Li<sub>2</sub>CrInSeS<sub>3</sub> (C2/c), calculated at 300 K by ML-r²SCAN+rVV10 => lattice thermal conductivity 3.9 W/(m K)
PdS2 (Fd-3m), at 300 K by ML-r2SCAN meta-GGA => lattice thermal conductivity 24.1 W/(m K)
LiHfPtIn (F-43m), calculated at 300 K by ML-r2SCAN meta-GGA => lattice thermal conductivity 9.0 W/(m K)
LaV(AsO4)2 (C2), at 300 K by ML-r²SCAN+U => lattice thermal conductivity 2.54 W/(m K)
La<sub>6</sub>FeSn<sub>2</sub>S<sub>14</sub> (P3), calculated at 300 K by ML-r2SCAN meta-GGA => lattice thermal conductivity 0.77 W/(m K)
MnGe(BO<sub>3</sub>)<sub>2</sub> (R-3), calculated at 300 K by ML-r²SCAN+U => lattice thermal conductivity 13.5 W/(m K)
BaYMnSe<sub>4</sub> (P-1), calculated at 300 K by ML-r²SCAN+rVV10 => lattice thermal conductivity 0.95 W/(m K)
NbCoSn<sub>3</sub>As<sub>10</sub> (P4<sub>2</sub>/mnm), calculated at 300 K by ML-r2SCAN meta-GGA => lattice thermal conductivity 3.50 W/(m K)
Cs<sub>2</sub>NaRhH<sub>6</sub> (P2<sub>1</sub>/c), calculated at 300 K by ML-r2SCAN meta-GGA => lattice thermal conductivity 1.47 W/(m K)
ThB4O8 (C2/c), at 300 K by ML-r2SCAN meta-GGA => lattice thermal conductivity 10.8 W/(m K)
KBaZn2(BO3)2F (P31), at 300 K by ML-r2SCAN meta-GGA => lattice thermal conductivity 1.26 W/(m K)
Rb<sub>3</sub>Lu<sub>2</sub>Cl<sub>9</sub> (R-3c), calculated at 300 K by ML-r²SCAN+rVV10 => lattice thermal conductivity 0.42 W/(m K)